TmNb₆Sn₆? ML-estimated transverse acoustic velocity is 3.4 km/s.